* BaB4S7 (P-62m): ML-r2SCAN predicted band gap Eg 2.66 eV
* Ni4IrRhN2(10-14) (R-3m): ML-r2SCAN surface energy 1.67 J m⁻²
* Zn2InAlO5 (P63/mmc): ML-r2SCAN K0 176 GPa
* In3TaTe4 (P-43m): ML-r²SCAN+rVV10 effective mass of electrons 0.99 m_e
* Th2VPd3 (P2_1/m): ML-r2SCAN predicted band gap Eg 0.00 eV
* Ba3SiO (Imma), (Ba_Si + Si_Ba) defect complex, charge: 0: ML-r2SCAN energy cost of swapping two nearby atoms 5.54 eV
* a-S-Ge-Te (32 at.% Ge and 11 at.% Te, balance S): ML-r²SCAN+D3 (remark: a learned potential made the glass) energy of formation -0.21 eV atom⁻¹
* amorphous silicon yttrium phosphorus strontium oxide (Si0.64Y0.14P0.13Sr0.09O1.905): ML-r²SCAN+rVV10 (remark: a learned potential made the glass) density (d) 2.92 g cm⁻³